A fitted model's guesses for known or invented materials (not simulated directly).

With ML-r²SCAN, we obtain for Zr8Ta3NbAl3Ag in P4/mmm a mean linear thermal expansion at 300 K of 7.9 ppm/K.

With ML-r²SCAN, we obtain for Zn4Ta2O9 in P-421c a mean linear thermal expansion at 300 K of 6.1 ppm/K.

With ML-r2SCAN, quasi-harmonic to first order, we obtain for Na6CoO4 in P63mc a mean linear thermal expansion at 300 K by r2SCAN of 22.2 10⁻⁶/K.

Calculations on Mn2Ga3Sn3 in Pm-3m with ML-r²SCAN yield a mean linear thermal expansion at 300 K of 21.4 ppm/K.

With ML-r²SCAN, we obtain for La2NiGa in Amm2 a mean linear thermal expansion at 300 K of 12.6 ppm/K.

With ML-r2SCAN, quasi-harmonic to first order, we obtain for GdAg2Au in Pmmn a mean linear thermal expansion at 300 K by r2SCAN of 16.8 10⁻⁶/K.

With ML-r²SCAN, we obtain for Be3N2 in Pnma a mean linear thermal expansion at 300 K of 7.8 ppm/K.

Calculations on Zn4As2O9 in P-3c1 with ML-r2SCAN, quasi-harmonic to first order yield a mean linear thermal expansion at 300 K by r2SCAN of 9.9 10⁻⁶/K.

Calculations on Fe3Al2Ge4 in Cmcm with ML-r²SCAN yield a mean linear thermal expansion at 300 K of 13.1 ppm/K.

With ML-r2SCAN, quasi-harmonic to first order, we obtain for La4RhZn3 in P4/mmm a mean linear thermal expansion at 300 K by r2SCAN of 13.8 10⁻⁶/K.

With ML-r²SCAN, we obtain for Cu3V2O8 (copper(II) orthovanadate) in P21/c a mean linear thermal expansion at 300 K of 8.7 ppm/K.

Calculations on Pb5SeS4 in I4/m with ML-r2SCAN+rVV10 yield a mean linear thermal expansion at 300 K of 20.1 ppm/K.

With ML-r2SCAN, quasi-harmonic to first order, we obtain for Na6Fe4W5O24 in Fd-3m a mean linear thermal expansion at 300 K by r2SCAN of 10.7 10⁻⁶/K.

Calculations on Sr6Mg23Sc in Fm-3m with ML-r2SCAN, quasi-harmonic to first order yield a mean linear thermal expansion at 300 K by r2SCAN of 18.7 10⁻⁶/K.

With ML-r2SCAN+rVV10, quasi-harmonic to first order, we obtain for Co2Se in Cmcm a mean linear thermal expansion at 300 K by r2SCAN of 16.0 10⁻⁶/K.

With ML-r2SCAN, quasi-harmonic to first order, we obtain for SiPF in P21/c a mean linear thermal expansion at 300 K by r2SCAN of 16.7 10⁻⁶/K.

With ML-r2SCAN, quasi-harmonic to first order, we obtain for Ga2GeO5 in Pmmn a mean linear thermal expansion at 300 K by r2SCAN of 6.7 10⁻⁶/K.

With ML-r2SCAN+rVV10, quasi-harmonic to first order, we obtain for chalcopyrite silver gallium telluride a mean linear thermal expansion at 300 K by r2SCAN of 7.4 10⁻⁶/K.

Calculations on RbPd2Te2 in I4/mmm with ML-r²SCAN yield a mean linear thermal expansion at 300 K of 22.5 ppm/K.

Calculations on Rb10Ba5Sn9 in R3m with ML-r²SCAN yield a mean linear thermal expansion at 300 K of 24.2 ppm/K.

Calculations on Ba4Sb6O19 in I23 with ML-r2SCAN, quasi-harmonic to first order yield a mean linear thermal expansion at 300 K by r2SCAN of 6.2 10⁻⁶/K.

With ML-r2SCAN, quasi-harmonic to first order, we obtain for LaBO3 (lanthanum borate) in P21/c a mean linear thermal expansion at 300 K by r2SCAN of 8.6 10⁻⁶/K.

Calculations on Zr3NbCo4 in R-3m with ML-r2SCAN, quasi-harmonic to first order yield a mean linear thermal expansion at 300 K by r2SCAN of 7.5 10⁻⁶/K.

With ML-r2SCAN+U, we obtain for Sr2NiGe2O7 in P-421m a mean linear thermal expansion at 300 K of 10.1 ppm/K.